{"compound": "ScSiO", "space_group": "P4/nmm", "system": "(001) surface", "method": "ML-r2SCAN", "mean tensile surface stress (τ11 + τ22)/2 [N/m]": 0.58}
{"compound": "BaY4Ga", "space_group": "Cmcm", "system": "(112) surface", "method": "ML-r2SCAN", "mean tensile surface stress (τ11 + τ22)/2 [N/m]": 0.57}
{"compound": "FeBTe3(01-18)", "space_group": "No. 167", "method": "ML-r2SCAN", "mean tensile surface stress (τ11 + τ22)/2 [N/m]": 0.34}
{"compound": "Al3Zn2Cu10Au10", "space_group": "Fmm2", "system": "(131) surface", "method": "ML-r2SCAN", "mean tensile surface stress (τ11 + τ22)/2 [N/m]": 2.29}
{"compound": "FePtVO6 (iron platinum vanadium oxide)", "space_group": "No. 163", "system": "(10-10) surface", "method": "ML-r2SCAN+U", "mean tensile surface stress (τ11 + τ22)/2 [N/m]": -0.93}
{"compound": "Ga2Al2GeO8(20-1)", "space_group": "No. 12", "method": "ML-r2SCAN", "mean tensile surface stress (τ11 + τ22)/2 [N/m]": 0.16}
{"compound": "LiCaSi2", "space_group": "Pnma", "system": "(001) surface", "method": "ML-r2SCAN", "mean tensile surface stress (τ11 + τ22)/2 [N/m]": 0.07}
{"compound": "Sr3InN3 (strontium indium nitride)", "space_group": "No. 63", "system": "(001) surface", "method": "ML-r2SCAN", "mean tensile surface stress (τ11 + τ22)/2 [N/m]": 1.07}
{"compound": "La3Cu2Zn3", "space_group": "Cmcm", "system": "(012) surface", "method": "ML-r2SCAN", "mean tensile surface stress (τ11 + τ22)/2 [N/m]": 0.65}
{"compound": "V3Ni4Pt4 intermetallic", "space_group": "No. 71", "system": "(010) surface", "method": "ML-r2SCAN", "mean tensile surface stress (τ11 + τ22)/2 [N/m]": 2.38}
{"compound": "La2Ti3PdAl4", "space_group": "P-4m2", "system": "(112) surface", "method": "ML-r2SCAN", "mean tensile surface stress (τ11 + τ22)/2 [N/m]": 0.96}
{"compound": "Ba2PdIrO6", "space_group": "C2/m", "system": "(100) surface", "method": "ML-r2SCAN", "mean tensile surface stress (τ11 + τ22)/2 [N/m]": -0.27}
{"compound": "AcPdPt intermetallic", "space_group": "No. 74", "system": "(011) surface", "method": "ML-r2SCAN", "mean tensile surface stress (τ11 + τ22)/2 [N/m]": 2.18}
{"compound": "gamma-lithium iodate(100)", "method": "ML-r2SCAN", "mean tensile surface stress (τ11 + τ22)/2 [N/m]": 0.14}
{"compound": "HfNiCuSi4 (hafnium nickel copper silicide)", "space_group": "No. 63", "system": "(110) surface", "method": "ML-r2SCAN", "mean tensile surface stress (τ11 + τ22)/2 [N/m]": 1.03}
{"compound": "RbMgBr3 (rubidium magnesium bromide)", "space_group": "No. 62", "system": "(101) surface", "method": "ML-r2SCAN+rVV10", "mean tensile surface stress (τ11 + τ22)/2 [N/m]": 0.12}